ML estimates for known or invented materials (not first-principles results):

Q: What does ML-r2SCAN give for a neutral Ga vacancy in Ga2SbAs (space group I-42d) (Ga-rich)?
A: The ΔE_f is 2.67 eV.

Q: What does ML-r2SCAN give for a neutral O vacancy in MnFeCr2O6 (space group P4/nmm) (O-rich)?
A: The ΔE_f is 4.38 eV.

Task: estimate the ML-r2SCAN result for a neutral Cs vacancy in Cs2Rb2Se (space group P-42m) (Cs-rich).
Answer: ΔE_f 1.05 eV

Q: What does ML-r2SCAN give for a neutral vacant magnesium site in orthorhombic HfNbMgN (space group Cmcm) (Mg-rich)?
A: The ΔE_f is 1.71 eV.

Task: estimate the ML-r2SCAN result for a neutral vacant nitrogen site in tetragonal HfInGeN4 (space group P4/mbm) (N-rich).
Answer: ΔE_f -0.78 eV

Task: estimate the ML-r2SCAN+U result for a neutral vacant oxygen site in triclinic FeIn7V8O28 (space group P1) (O-rich).
Answer: ΔE_f 3.90 eV

Q: What does ML-r2SCAN give for a neutral B vacancy in Fe7B3 (space group P63mc) (B-rich)?
A: The ΔE_f is 1.36 eV.

Task: estimate the ML-r2SCAN result for a neutral vacant arsenic site in orthorhombic lanthanum diarsenide (space group Cmce) (As-rich).
Answer: ΔE_f 0.92 eV

Q: What does ML-r2SCAN+rVV10 give for a neutral vacant antimony site in orthorhombic Sr3Au4Sb4 (space group Immm) (Sb-rich)?
A: The ΔE_f is 0.92 eV.

Task: estimate the ML-r2SCAN result for a neutral N vacancy in Sr3BN3 (space group P4/mmm) (N-rich).
Answer: ΔE_f 2.51 eV

Q: What does ML-r2SCAN give for a neutral vacant nitrogen site in trigonal NdSc2N3 (space group P-3m1) (N-rich)?
A: The ΔE_f is 2.23 eV.

Q: What does ML-r2SCAN give for a neutral vacant titanium site in monoclinic Ti3SnO8 (space group P2) (Ti-rich)?
A: The ΔE_f is 14.79 eV.

Q: What does ML-r2SCAN give for a neutral O vacancy in Ag6GeO4(SO4) (space group I41/amd) (O-rich)?
A: The ΔE_f is 2.13 eV.

Q: What does ML-r2SCAN give for a neutral vacant iodine site in hexagonal TaMoI2 (space group P-6m2) (I-rich)?
A: The ΔE_f is 1.84 eV.

Task: estimate the ML-r2SCAN+rVV10 result for a neutral vacant copper site in rhombohedral Hf5K2Cu3In3Sn2 (space group R3m) (Cu-rich).
Answer: ΔE_f 1.71 eV

Q: What does ML-r2SCAN give for a neutral vacant cadmium site in trigonal Li2Zr10Cd3B9N6 (space group P-3m1) (Cd-rich)?
A: The ΔE_f is 0.89 eV.

Q: What does ML-r2SCAN give for a neutral vacant oxygen site in tetragonal AcTh2NbO8 (space group I-42m) (O-rich)?
A: The ΔE_f is 6.32 eV.

Task: estimate the ML-r2SCAN result for a neutral Th vacancy in PbTh8O7 (space group Cmmm) (Th-rich).
Answer: ΔE_f 1.18 eV

Task: estimate the ML-r2SCAN+rVV10 result for a neutral vacant germanium site in orthorhombic GeSbS2Se (space group Cmc2_1) (Ge-rich).
Answer: ΔE_f 1.14 eV

Q: What does ML-r2SCAN give for a neutral vacant lithium site in orthorhombic Li3GaAs2 (space group Ibam) (Li-rich)?
A: The ΔE_f is 1.71 eV.

Q: What does ML-r2SCAN+rVV10 give for a neutral vacant tellurium site in rhombohedral Sr3Ca2As2Te2 (space group R-3m) (Te-rich)?
A: The ΔE_f is 4.62 eV.

Q: What does ML-r2SCAN give for a neutral In vacancy in Zr2Ti2AlIn2Pd (space group P3m1) (In-rich)?
A: The ΔE_f is 2.56 eV.

Task: estimate the ML-r2SCAN+rVV10 result for a neutral vacant indium site in tetragonal CdIn2GeP4 (space group I-42m) (In-rich).
Answer: ΔE_f 4.12 eV

Q: What does ML-r2SCAN give for a neutral O vacancy in La3CuO6 (space group P-1) (O-rich)?
A: The ΔE_f is 1.84 eV.

Q: What does ML-r2SCAN give for a neutral vacant indium site in trigonal Ti9In4C6 (space group P3m1) (In-rich)?
A: The ΔE_f is 1.19 eV.

Task: estimate the ML-r2SCAN result for a neutral vacant palladium site in monoclinic Ca2Pd2Si (space group C2/c) (Pd-rich).
Answer: ΔE_f 2.06 eV

Task: estimate the ML-r2SCAN result for a neutral vacant iron site in trigonal Fe3Co5Si (space group P31m) (Fe-rich).
Answer: ΔE_f 1.45 eV

Task: estimate the ML-r2SCAN result for a neutral vacant oxygen site in tetragonal RhTaO4 (space group I4_1md) (O-rich).
Answer: ΔE_f 3.79 eV

Q: What does ML-PBEsol give for a neutral N vacancy in LiCrHf2N4 (space group Imma) (N-rich)?
A: The ΔE_f is 2.89 eV.

Task: estimate the ML-r2SCAN result for a neutral vacant zinc site in tetragonal Pd4HgZn2Bi (space group I4/mmm) (Zn-rich).
Answer: ΔE_f 1.13 eV

Task: estimate the ML-r2SCAN result for a neutral vacant oxygen site in orthorhombic KNaAl2O(AsO4)2 (space group Pnma) (O-rich).
Answer: ΔE_f 2.43 eV

Q: What does ML-r2SCAN give for a neutral Co vacancy in CoFe7 (space group P-6m2) (Co-rich)?
A: The ΔE_f is 1.89 eV.